# Machine-learning estimates (not simulated directly)

According to ML-r²SCAN with HSE06 band edges, a Ti3Rh5 contact on Si(111), with segregated N (remark: this method failed a lab check) has an electron injection barrier of 0.63 eV.

At the ML-r²SCAN+rVV10 level, the cubic GaP(110)/C15 YNi2(111) interface (remark: this method failed a lab check) shows a work of separation W_sep of 2.64 J/m^2.

At the ML-r²SCAN level, Co2BiSbRh2 in Fm-3m shows an average linear thermal expansion coefficient at 300 K of 12.7 10⁻⁶/K.

According to ML-r²SCAN, a (031)-oriented surface of RbSnBi in C2221 has a specific surface energy of 0.21 J/m^2.

According to ML-HSE06, Si substituting for Sc (Si_Sc) in ScIn3N4 in C2/m (remark: further charges may be stable) has a (+/0) charge transition level above the VBM of 1.54 eV.

At the ML-r²SCAN with HSE06 band edges level, Ca on N's site in BN in F-43m (remark: further charges may be stable) shows a (0/−) charge transition level above the VBM of 3.43 eV.

At the ML-r²SCAN+U level, Mg2FeF6 in P42/mnm (at a temperature of 300 K) shows an isotopically pure lattice thermal conductivity of 10.4 W/(m·K).

At the ML-r²SCAN level, YZn2Al2 in I4/mmm shows a plasma frequency ωp of 5.01 eV.